monolayer α-In₂Se₃ (tetrahedral In down)/Ta₂Se interface | ML-r²SCAN+rVV10 | unrelaxed work of separation: 0.31 J/m²